Mg3Sb [I4/mmm], (112) surface by ML-DFT-r2SCAN -> E_surf 0.44 J m-2
TiTa3B4 (100) surface [I4/mmm] by ML-DFT-r2SCAN -> E_surf 3.44 J m-2
CaMg9Ni3 [C2/m], (010) surface by ML-DFT-r2SCAN -> E_surf 0.96 J m-2
Re2RuN (10-11) surface [P-6m2] by ML-DFT-r2SCAN -> E_surf 3.12 J m-2
Hg5Te4S (11-20) surface [R3m] by ML-DFT-r2SCAN -> E_surf 0.14 J m-2
CdSi2Ag10Se2S8 (11-20) surface [P3] by ML-r2SCAN+rVV10 -> E_surf 0.50 J m-2
rhodium ditelluride (001) surface [Pnma] by ML-DFT-r2SCAN -> E_surf 0.54 J m-2
Y7Mn3N2 (021) surface [Cmmm] by ML-DFT-r2SCAN -> E_surf 1.18 J m-2
Sr2CaRh (100) surface [Pnma] by ML-r2SCAN+rVV10 -> E_surf 0.58 J m-2
RbNdTeSe (0001) surface [R3m] by ML-r2SCAN+rVV10 -> E_surf 0.52 J m-2
La3P4Ni6 (0001) surface [P-3m1] by ML-DFT-r2SCAN -> E_surf 1.22 J m-2
Y2Fe3Al9 (130) surface [Cmcm] by ML-DFT-r2SCAN -> E_surf 1.65 J m-2